Estimated by a model fitted to DFT

| formula | symmetry | system | method | remark | result |
|---|---|---|---|---|---|
| sapphire (Al2O3) | - | Al-site Hf complexed with the K interstitial | ML-HSE06 | shallow levels aren't counted | (1-/2-) double acceptor level below the conduction band 0.36 eV |
| hexagonal La2O3 | P-3m1 | Ga on La's site next to Te on O's site | ML-predicted HSE06 | shallow levels aren't counted | (4+/2+) transition level below the conduction band 4 eV |
| diamond cubic Si | Fd-3m | substitutional Ba dopant complexed with a substitutional Be dopant | ML-predicted HSE06 | shallow levels aren't counted | (0/1-) acceptor level below the conduction band 0.32 eV |
| C | Fd-3m | interstitial Cl next to interstitial Li | ML-estimated HSE06 | shallow levels aren't counted | (2+/1+) double donor level below the conduction band 3.92 eV |
| w-AlN | - | vacant N site complexed with the K interstitial | ML-HSE06 | shallow levels aren't counted | (0/1-) acceptor level below the conduction band 0.93 eV |
| beta-Ga2O3 | - | Ga-site Ca complexed with Ga-site Mg | ML-estimated HSE06 | shallow levels aren't counted | (1-/2-) double acceptor level below the conduction band 2.71 eV |
| rhombohedral LaAlO3 | - | La-site Ge complexed with the Cu interstitial | ML-predicted HSE06 | shallow levels aren't counted | (3+/2+) triple donor level below the conduction band 3.25 eV |
| 3C-SiC | - | C-site Ga complexed with Si-site Hf | ML-HSE06 | shallow levels aren't counted | (1+/0) donor level below the conduction band 1.46 eV |
| m-HfO2 | - | Hf-site Al complexed with the Na interstitial | estimated HSE06 | shallow levels aren't counted | (1+/0) donor level below the conduction band 5.07 eV |
| periclase (MgO) | - | O-site S complexed with Mg-site Sn | surrogate HSE06 | shallow levels aren't counted | (1-/2-) double acceptor level below the conduction band 0.08 eV |
| molybdenite (MoS2) | P6_3/mmc | S-site C complexed with the N interstitial | estimated HSE06 | shallow levels aren't counted | (0/1-) acceptor level below the conduction band 0.79 eV |
| monoclinic ZrO2 | - | Zr-site In complexed with O-site Te | surrogate HSE06 | shallow levels aren't counted | (5+/3+) transition level below the conduction band 4.39 eV |